Rough figures, taken from calculations and perturbed at random.

Next is substitutional Se on the Si site at the GaP/Si(001) interface (1.69×10¹⁴ atoms/cm²), where approximate HSE06 puts the interface segregation energy E_seg with respect to bulk Si at -0.13 eV.
For Ge in place of Ga or In at the interface of In0.25Ga0.75As on GaAs(001) (0.78×10¹⁴ per cm²), approximate r2SCAN gives the interfacial segregation energy relative to bulk In0.25Ga0.75As as 0.1 eV.
The approximate r2SCAN functional places the interfacial segregation energy relative to bulk GaAs for the Al0.25Ga0.75As/GaAs(001) heterojunction with an interfacial Se_As defect (0.78×10¹⁴ atoms/cm²) at about -0.10 eV.
The predicted interfacial segregation energy relative to bulk Si0.5Ge0.5 for Ga substituting for Ge or Si at the interface between Si0.5Ge0.5 and the Ge(001) substrate (1.55×10¹⁴ atoms/cm²) (remark: the alloy is an ordered stand-in), using approximate r2SCAN, is about -0.24 eV.
Entry for Te substituting for Ge or Si at the Si0.5Ge0.5/Si(111) heterointerface (0.65×10¹⁴ atoms/cm²) (remark: the alloy is an ordered stand-in): approximate r2SCAN interface segregation energy E_seg with respect to bulk Si = about 0.02 eV.
The short answer is that the approximate HSE06 interface segregation energy E_seg with respect to bulk Si for interstitial O at the Ge/Si(111) interface (1.95×10¹⁴ atoms/cm²) is 0.0 eV.
System: Si replacing Al or In at the interface of In0.5Al0.5As grown on InP(001) (1.43×10¹⁴ atoms/cm²); functional: approximate HSE06; interfacial segregation energy relative to bulk In0.5Al0.5As: about -0.24 eV.
The interface segregation energy E_seg with respect to bulk Si obtained with approximate r2SCAN for As substituting for Ge or Si at the Si0.5Ge0.5/Si(111) heterointerface (0.65×10¹⁴ atoms/cm²) (remark: the alloy is an ordered stand-in) is about 0.02 eV.
What does approximate r2SCAN give for the interface segregation energy E_seg with respect to bulk Si of B in place of Ge or Si at the interface of Si0.5Ge0.5 on Si(001) (0.84×10¹⁴ per cm²) (remark: the alloy is an ordered stand-in)? about -0.10 eV.
For Zn replacing Ga or In at the interface of In0.25Ga0.75As grown on GaAs(001) (1.56×10¹⁴ atoms/cm²), approximate r2SCAN gives the interfacial segregation energy relative to bulk In0.25Ga0.75As as 0.01 eV.
For a system consisting of H as an interstitial at the interface of Ge on Si0.25Ge0.75(001) (1.59×10¹⁴ per cm²) (remark: the alloy is an ordered stand-in), the approximate HSE06 interfacial segregation energy relative to bulk Si0.25Ge0.75 is about 0.10 eV.
System: B in place of Ga or In at the interface of In0.5Ga0.5As on InP(001) (1.43×10¹⁴ per cm²); functional: approximate HSE06; interfacial segregation energy relative to bulk InP: about -0.11 eV.
